Output of a DFT surrogate for materials that may not exist

Q: What does ML-DFT (r2SCAN) give for TlMnSbO$_{6}$ (P312, trigonal)?
A: The electron effective mass is 0.3 electron masses.

Q: What does ML-DFT (r2SCAN) give for ordered Mg$_{0.75}$Zn$_{0.25}$P$_{2}$(001) (Pmmn, orthorhombic) (from the bulk band edges)?
A: The ionization energy is 4.7 eV.

Q: What does ML-r2SCAN+rVV10 with HSE06 band edges give for Pnnm OsP2(101) on P-4m2 AlInP2(100) [zincblende (110)], fit 2?
A: The valence offset (film less substrate) is 0.5 eV.

Q: What does ML-DFT (r2SCAN) give for a Cr$_{3}$Ir/a-Al$_{2}$O$_{3}$ stack, with 4.5 interfacial O atoms per nm² (remark: a learned potential made the glass; this method failed a lab check)?
A: The effective work function is 4.9 eV.

Task: estimate the ML-r2SCAN with HSE06 band edges result for Pd$_{2}$B/c-BN (110) (remark: this method failed a lab check).
Answer: electron barrier 2.6 eV

Task: estimate the ML-r2SCAN+rVV10 with HSE06 band edges result for a Re (10$\bar{1}$0) contact to single-layer MoSi$_{2}$N$_{4}$ (remark: this method failed a lab check).
Answer: electron barrier 0.2 eV

Q: What does ML-r2SCAN+rVV10 with HSE06 band edges give for the Pd (001)/WO$_{3}$ (001) interface?
A: The electron barrier is 0.3 eV.

Q: What does ML-r2SCAN+rVV10 give for CaVAs$_{3}$Ir$_{3}$O$_{16}$ (P$\bar{1}$, triclinic)?
A: The formation energy is -1.5 eV per atom.